Surrogate-model predictions

1. Fe$_2$O$_3$(01-12) (R-3c)/GdScO$_3$(110) (Pnma) junction: ML-estimated r2SCAN+rVV10 ideal work of separation (W$_{sep}$) 2.09 J m⁻²
2. HfTe$_2$(0001) (P-3m1)/Pt(110) (Fm-3m) junction: ML-estimated r2SCAN+rVV10 ideal work of separation (W$_{sep}$) 1.57 J m⁻²
3. Bi$_4$Se$_3$(0001) (R-3m)/V$_2$AlC(0001) (P6$_3$/mmc) junction: ML-estimated r2SCAN+rVV10 ideal work of separation (W$_{sep}$) 2.66 J m⁻²
4. Pm-3m LuPd(100) on R-3c Al2O3(0001): ML-estimated r2SCAN+rVV10 (remark: this method failed a lab check: work of separation) ideal work of separation (W$_{sep}$) 2.42 J m⁻²
5. SiC(110) (F-43m)/CdSnAs$_2$(110) (I-42d) junction: ML-estimated r2SCAN+rVV10 ideal work of separation (W$_{sep}$) 1.62 J m⁻²
6. Ni$_3$S$_2$(10-11) (R32)/SrSn(111) (Cmcm) junction: ML-estimated r2SCAN+rVV10 ideal work of separation (W$_{sep}$) 1.22 J m⁻²
7. R-3m KPrS2(10-14) on Fm-3m SrF2(110): ML-estimated r2SCAN+rVV10 ideal work of separation (W$_{sep}$) 0.71 J m⁻²
8. CuAu(110) (P4/mmm)/SrF$_2$(111) (Fm-3m) junction: ML-estimated r2SCAN+rVV10 (remark: this method failed a lab check: work of separation) ideal work of separation (W$_{sep}$) 0.53 J m⁻²
9. NiAl(110) in contact with TaN-ended TaN(0001) (ε-TaN type): ML-estimated r2SCAN+rVV10 (remark: this method has passed no lab check, and failed one on pairs that react) separation work 2.24 J m⁻²
10. Pm-3m ScPt(110) on F-43m ZnTe(110): ML-estimated r2SCAN+rVV10 (remark: this method failed a lab check: work of separation) ideal work of separation (W$_{sep}$) 1.14 J m⁻²
11. Pb(100) (Fm-3m)/CdAs$_2$O$_6$(10-10) (P-31m) junction: ML-estimated r2SCAN+rVV10 (remark: this method failed a lab check: work of separation) ideal work of separation (W$_{sep}$) 1 J m⁻²
12. Au(111) in contact with rhenium diboride-type ReB$_2$(11−20): ML-estimated r2SCAN+rVV10 (remark: this method has passed no lab check, and failed one on pairs that react) separation work 3.14 J m⁻²
13. Cmcm Hf3AlN(001) on Pmmn Cu3Al(100): ML-estimated r2SCAN+rVV10 ideal work of separation (W$_{sep}$) 3.06 J m⁻²
14. P-1 HfZrO4(101) [baddeleyite (-101)] on I4/mmm BaO2(110): ML-estimated r2SCAN+rVV10 ideal work of separation (W$_{sep}$) 1.24 J m⁻²
15. Pnma NaMgF3(010) on Pnma La2TiO5(100): ML-estimated r2SCAN+rVV10 ideal work of separation (W$_{sep}$) 1.35 J m⁻²
16. Fm-3m CoSi2(111) on Pnma Co2Si(001): ML-estimated r2SCAN+rVV10 ideal work of separation (W$_{sep}$) 3.47 J m⁻²
17. AgMg(110) in contact with O-ended delafossite-type PtCoO$_2$(0001): ML-estimated r2SCAN+rVV10 (remark: this method has passed no lab check, and failed one on pairs that react) separation work 3.86 J m⁻²
18. InSb(100) (F-43m)/MgO(100) (Fm-3m) junction: ML-estimated r2SCAN+rVV10 ideal work of separation (W$_{sep}$) 0.42 J m⁻²
19. SnO$_2$(100) (P4$_2$/mnm)/SrCaGe(001) (Pnma) junction: ML-estimated r2SCAN+rVV10 ideal work of separation (W$_{sep}$) 2.01 J m⁻²
20. Be(0001) on W-ended W2B(001) (CuAl2 structure): ML-estimated r2SCAN+rVV10 (remark: this method has passed no lab check, and failed one on pairs that react) separation work 4.82 J m⁻²
21. Nb$_5$Se$_4$(100) (I4/m)/SrF$_2$(110) (Fm-3m) junction: ML-estimated r2SCAN+rVV10 (remark: this method failed a lab check: work of separation) ideal work of separation (W$_{sep}$) 0.31 J m⁻²
22. LiPb(10-11) (R-3m)/Pa(110) (I4/mmm) junction: ML-estimated r2SCAN+rVV10 ideal work of separation (W$_{sep}$) 2.71 J m⁻²
23. Cu(100) (Fm-3m)/VH$_2$(111) (Fm-3m) junction: ML-estimated r2SCAN+rVV10 ideal work of separation (W$_{sep}$) 2.57 J m⁻²
24. PrPt$_2$(100) (Fd-3m)/ScVO$_4$(101) (I4$_1$/amd) junction: ML-estimated r2SCAN+rVV10 (remark: this method failed a lab check: work of separation) ideal work of separation (W$_{sep}$) 1.88 J m⁻²
25. CuAl$_2$(110) (I4/mcm)/PbBr$_2$(001) (Pnma) junction: ML-estimated r2SCAN+rVV10 (remark: this method failed a lab check: work of separation) ideal work of separation (W$_{sep}$) 0.67 J m⁻²
26. SrSn(001) (Cmcm)/Cu$_2$CdSiTe$_4$(001) (I-42m) junction: ML-estimated r2SCAN+rVV10 (remark: this method failed a lab check: work of separation) ideal work of separation (W$_{sep}$) 0.94 J m⁻²
27. Pm-3m Fe4N(100) on I4/mmm In(001): ML-estimated r2SCAN+rVV10 ideal work of separation (W$_{sep}$) 2.55 J m⁻²
28. Pm-3m HfRu(111) on P-3c1 Mg4Ta2O9(0001): ML-estimated r2SCAN+rVV10 (remark: this method failed a lab check: work of separation) ideal work of separation (W$_{sep}$) 1.55 J m⁻²
29. Cr$_2$AlC(0001) (P6$_3$/mmc)/NiPS$_3$(001) (C2/m) junction: ML-estimated r2SCAN+rVV10 (remark: this method failed a lab check: work of separation) ideal work of separation (W$_{sep}$) 2.7 J m⁻²
30. Cd(0001) in contact with TaN-ended TaN(0001) (ε-TaN type): ML-estimated r2SCAN+rVV10 (remark: this method has passed no lab check, and failed one on pairs that react) separation work 1.23 J m⁻²
31. Hf(10-11) (P6$_3$/mmc)/In(001) (I4/mmm) junction: ML-estimated r2SCAN+rVV10 ideal work of separation (W$_{sep}$) 2.72 J m⁻²
32. Tl(10-10) (P6$_3$/mmc)/InBi(001) (P4/nmm) junction: ML-estimated r2SCAN+rVV10 ideal work of separation (W$_{sep}$) 0.6 J m⁻²